Values estimated by a neural network for known or invented materials.

At the ML-r2SCAN meta-GGA level, Zn2Pd2In (space group R-3m) shows an enthalpy of formation of -0.4 eV atom⁻¹.
According to ML-DFT (PBEsol), a (021)-oriented surface of orthorhombic HfPtZn (space group Cmcm) has a surface energy γ of 1.9 J/m2.
According to ML-r2SCAN meta-GGA, CsPF6 (space group R-3m) has an average electron effective mass of 0.6 m_0.
According to ML-r2SCAN with hybrid band edges, amorphous Ti0.6Bi0.4O1.8 on GaN (remark: a learned potential made the glass; this method failed a lab check) has a conduction band offset (CBO, the insulator relative to the semiconductor) of 0.6 eV.
At the ML-HSE06 with spin–orbit coupling level, a GaSb₀.₅₆₂₅As₀.₄₃₇₅/Al₀.₇₅Ga₀.₂₅As₀.₀₆₂₅Sb₀.₉₃₇₅ heterostructure, pseudomorphic on InAs(001) (remark: this method failed a lab check) shows a valence-band edge of the first layer above that of the second layer of 0.2 eV.
According to ML-HSE06 hybrid DFT, non-crystalline Si₀.₅₆Ta₀.₂₅Mg₀.₁₉O₁.₀₀₈N₀.₆₁₈ (remark: a learned potential made the glass) has a predicted bandgap with tail states of 3.5 eV.
At the ML-PBEsol+U level, triclinic CaCrP₂O₇ (space group P-1) (remark: without LO-TO splitting) shows a top zone-centre optical mode of 1183 1/cm.
At the ML-r2SCAN+rVV10 level, non-crystalline 71.4ZnO-26.5GeO₂-2Al₂O₃ (mol%) (remark: a learned potential made the glass) shows an elastic modulus (E) of 85 GPa.
At the ML-r2SCAN meta-GGA level, monoclinic KCa₅Mg₅AlSi₁₂O₃₆ (space group C2) shows a static dielectric constant ε0 of 8.
According to ML-r2SCAN+rVV10 with HSE06 band edges, MoP₂(111) on BiAlO₃(11-20) (remark: this method failed a lab check) has an electron Schottky barrier of 0.8 eV.
At the ML-r2SCAN meta-GGA level, a (10-14)-oriented surface of rhombohedral ordered Ba₀.₇₅Ca₀.₂₅Ge₂ (space group R32) shows a surface energy γ of 0.6 J/m2.
At the ML-r2SCAN+rVV10 level, non-crystalline Si₃₁B₅₄C₁₅ (density 1.803 g/cm³) (remark: a learned potential made the glass) shows an elastic modulus (E) of 111 GPa.
According to ML-r2SCAN meta-GGA, non-crystalline 58.7TiO₂-19.8La₂O₃-12BaO-9.6ZrO₂ (mol%) (remark: a learned potential made the glass) has a static dielectric constant of 23.
According to ML-HSE06 hybrid DFT, cubic K₂AcSn(PO₄)₃ (space group P2₁3) has a predicted bandgap energy of 5.8 eV.
At the ML-r2SCAN with HSE06 band edges level, the c-BN(001)–TaSn₂ interface (remark: this method failed a lab check) shows an electron Schottky barrier of 3.0 eV.
According to ML-r2SCAN+U and PBEsol+U, monoclinic FeTiO₃F (space group Cc) has an optical permittivity ε_opt of 6.5.
According to ML-r2SCAN meta-GGA, the (11-20) surface of LaCoO3 (space group R-3c) (from the bulk band edges) has an ionization energy of 5.9 eV.
At the ML-r2SCAN+rVV10 level, the (31-3) surface of Sb5Sn2Bi5 (space group C2/m) shows a work function Φ of 4.2 eV.
At the ML-r2SCAN meta-GGA level, a (10-10)-oriented surface of hexagonal Ni₂Si₃ (space group P6₃/mmc) shows a work function Φ of 4.8 eV.
At the ML model of a dielectric-dependent hybrid with spin–orbit coupling level, a β-Al₁.₂₅In₀.₂₅Ga₀.₅O₃/β-AlGa₀.₅In₀.₅O₃ heterostructure, pseudomorphic on β-AlGaO₃(001) (remark: this method failed a lab check) shows a conduction-band edge of the second layer above that of the first layer of -0.6 eV.
At the ML-r2SCAN with HSE06 band edges level, F_O in tetragonal CaWO₄ (remark: further charges may be stable) shows an E(0/+) - E_VBM of 4.1 eV.
According to ML-r2SCAN+rVV10 with HSE06 band edges, N_S in tetragonal In₂TeS₄ (space group I4/m) (remark: further charges may be stable) has an E(−/0) - E_VBM of 0.8 eV.
At the ML-r2SCAN meta-GGA level, orthorhombic LaBi₂O₄I (space group Pmmn) shows a shear elastic modulus of 31 GPa.
According to ML-r2SCAN+rVV10, triclinic HI₇Cl₈ (space group P-1) has an average electron effective mass of 1.7 m_0.